{"compound": "AuIn4Pt2", "space_group": "R-3m", "method": "ML-r²SCAN", "atomization energy per atom [eV per atom]": 3.98}
{"compound": "As2Se2Sr4Zn", "space_group": "I4/mmm", "method": "ML-r²SCAN", "atomization energy per atom [eV per atom]": 3.78}